Estimates, from a fitted model

# ML-estimated band gap [eV]; ML-estimated Debye temperature [kelvins]; ML-estimated modulus of rigidity [GPa]
FeBiS3O9, 2.61, 315, 23.7
In0.93Al0.07N, 1.17, 401, 61
Cu0.5GePb1.75Se0.75S3.25, 1.37, 202, 19.5
Tl2Se0.7S0.3, 0.55, 105, 8.9
EuNi0.97Zn0.03O3, 0.84, 435, 74
BaGa2Te4, 1.41, 167, 14.9
Hf0.75Nd0.25O1.9, 5.04, 443, 92
Sr6Al4B14O33, 5.62, 510, 46.3
Be2ClLa3O6, 5.40, 393, 48.1
Rb2SnBr0.77Cl5.23, 3.86, 151, 6.8
H3InN2O5, 4.09, 267, 11.2
Al4GdH3O9, 6.53, 664, 85
KY0.5La0.5S2, 3.80, 295, 26.5
AsPPd0.25Pt0.75, 0.39, 405, 97
CuOPrTe, 2.30, 234, 30.7
ZnS0.3O0.7 [F-43m, cubic], 2.84, 379, 39.0
NiAs1.88P0.12O6, 3.72, 573, 83
Al3Ge7K3Se20, 2.40, 196, 13.2
K0.04Ag0.96BiTe0.2Se1.6S0.2, 0.51, 165, 17.5
HoAs0.4I0.6O3, 3.68, 311, 40.6
CoI1.75Cl0.25, 3.24, 127, 8.2
Cl6GeHg6P4, 2.08, 162, 14.2
TePH9C3Cl2, 3.49, 189, 4.09
Ba3Ag2Sn2Se8, 1.62, 188, 18.8